Machine-learning estimates, not calculations

surrogate HSE06 predicts that Fe on Hf's site next to Te on O's site in monoclinic HfO2 (remark: shallow levels aren't counted) has a charge transition level (+3/+2) below the conduction band minimum of 4.16 eV.